# A fitted model's guesses for materials that may not exist (not calculations)

cesium manganese bromide Cs₃Mn₂Br₈ (space group C2/m, No. 12) / ML-HSE06 / estimated band gap 0.00 eV